Q: What does ML-r²SCAN give for Ti as a dilute alloying solute in Rh (space group P6_3/mmc)?
A: The solution enthalpy referenced to the pure solute element is -2.66 eV.

Q: What does ML-r²SCAN give for Al3CuSe (space group P-3m1)?
A: The bulk modulus B is 36.9 GPa.

Q: What does ML-r2SCAN+rVV10 give for ZnCaBaAs2 (space group Cmc2_1)?
A: The bulk modulus B is 48.2 GPa.

Q: What does ML-r²SCAN give for the LuTlF6(10-14) surface (space group R-3)?
A: The VBM depth below vacuum is 9.06 eV.

Q: What does ML-r²SCAN give for La5CoAu2 (space group Pbam)?
A: The shear modulus is 13.0 GPa.

Task: estimate the ML-r2SCAN with HSE06 band edges result for a N dopant on an O site (N_O) in TiSiO4 (space group F-43m) (remark: further charges may be stable).
Answer: acceptor ionization energy (0/1−) 3.01 eV

Task: estimate the ML-HSE06 result for YTl2KCl6 (space group P-1).
Answer: predicted bandgap 5.25 eV

Q: What does ML-r²SCAN give for ScAgCs2F6 (space group Fm-3m)?
A: The effective mass of holes is 5.5 m₀.